Machine-learning estimates, not calculations

| crystal | space group | case | theory | binding energy (positive if they attract) (Be_Si(-1) + Pt_C(+1) → Be_Si–Pt_C(0)) [eV] |
|---|---|---|---|---|
| 3C-SiC | F-43m, cubic | (Be<sub>Si</sub> + Pt<sub>C</sub>) complex | ML-estimated HSE06 | 3.59 |